Estimates, from a fitted model

For each compound: ML-estimated forbidden gap [eV]; ML-estimated room-temperature thermal conductivity [W/m·K]; ML-estimated heat of formation [eV atom⁻¹]
CdCs0.02O6Rb1.98Se2: 4.76 1.10 -1.47
AgCu3Te4Ti (P-43m, #215): 0.99 1.30 -0.35
Fe3Ga5O14Sn: 2.48 5.1 -1.99
BiCo2O13Ta3Zn: 2.29 1.66 -2.30
GePdSe4: 1.19 5.3 -0.31
Al0.95Au1.05O3: 2.69 10.0 -1.67
ErCr3S6: 0.83 1.76 -1.26
Ba2Sc0.96In0.04TaO6: 4.43 4.50 -3.54
LiGeAsO5: 5.15 4.61 -1.90
KLa3SiSe7: 2.46 0.73 -1.82
K5SiP3: 1.69 1.25 -0.60
Cs2Ge3MgTe8: 0.97 0.54 -0.54
ClInMg3S4 (I4/mcm, #140): 3.36 1.71 -1.51
Rb1.9K0.1AgBiBr6: 2.10 0.348 -1.22
HgMg4Te5: 1.83 1.42 -0.84
BiSe3Si: 0.74 1.04 -0.44
Se0.59Te0.41Zn: 2.27 6.3 -0.75
Cr2MgSe4: 1.41 3.29 -0.93
GaSnNaTe4: 1.10 0.85 -0.48
FeO9Ta3 (P63, #173): 2.48 3.03 -2.83
BiLiSe2: 0.21 0.81 -0.73
BaTaO2As (Pm-3m): 0.77 2.59 -2.44
As3Bi6CsO21Se2: 3.37 0.96 -1.36
SmFe2BiO6 (Pnma): 1.83 2.70 -2.15